Properties predicted by machine learning for known or invented materials (not simulated directly)

ML-DFT-r2SCAN run on ZnBe2EuCa2Si3(10-10) slab (space group P63/mmc) finished: surface energy per unit area = 1.3 J/m^2
an ML model of a dielectric-dependent hybrid with spin–orbit coupling run on interface of PbSnO3 with CaSnO3 (substrate: PbSnO3(001)) (remark: this method failed a lab check) finished: valence band step from CaSnO3 to PbSnO3 = 1.3 eV
ML-HSE06 with spin–orbit coupling run on interface of In0.375Al0.625As0.1875P0.8125 with AlP (substrate: GaAs(001)) (remark: this method failed a lab check) finished: conduction band step from In0.375Al0.625As0.1875P0.8125 to AlP = -0.4 eV
ML-r2SCAN with HSE06 band edges run on SrSiN2 (space group P21/c), Li replacing Sr (remark: further charges may be stable) finished: acceptor ionization energy (0/1−) = 0.4 eV
ML-DFT-r2SCAN run on Tl2Zr5C3 (space group R-3m) finished: formation energy = -0.8 eV per atom
ML-HSE06 with spin–orbit coupling run on interface of Mg0.1875Zn0.8125Se with MgTe0.375S0.625 (substrate: InP(001)) (remark: this method failed a lab check) finished: valence band step from MgS0.625Te0.375 to Zn0.8125Mg0.1875Se = -0.1 eV
ML-r2SCAN+rVV10 with HSE06 band edges run on TaN(10-11) [P-62m]/Sr3SiO5(101) (remark: this method failed a lab check) finished: n-type SBH = 2.0 eV
ML-DFT-r2SCAN run on TaCu2Al3 (space group Cmcm) finished: room-temperature resistivity = 21 μΩ-cm